Properties predicted by machine learning for known or invented materials (not simulated directly)

- CsTeF6 [R-3m, #166]: ML-r²SCAN hole effective mass 13.8 m₀
- SrRbCsF4 [P21, #4]: ML-r²SCAN hole effective mass 8.1 m₀
- Ti2La3Mg2O10 [Pm, #6]: ML-r2SCAN+U hole effective mass 5.3 m₀
- VTaCa2S6 [P-1, #2]: ML-r2SCAN+U hole effective mass 2.48 m₀
- InKCl4 [I41/a, #88]: ML-r2SCAN+rVV10 hole effective mass 8.1 m₀
- La2InSbO7 [Imma]: ML-r²SCAN hole effective mass 1.42 m₀
- Ge7SiMg16 [Cmmm]: ML-r2SCAN+rVV10, averaged at 300 K mean hole effective mass mh* 0.40 m₀
- Ga4HgSb2S17 [P-1]: ML-r²SCAN hole effective mass 3.5 m₀
- Tl5PS4F2 [Amm2, #38]: ML-r2SCAN+rVV10 hole effective mass 0.85 m₀
- CoLi4GeO6 [C2, #5]: ML-r2SCAN+U hole effective mass 3.05 m₀
- H17C12N2O5 [P42/m, #84]: ML-r²SCAN hole effective mass 10.4 m₀
- Al4NiO7 [P6522, #179]: ML-r2SCAN+U hole effective mass 8.6 m₀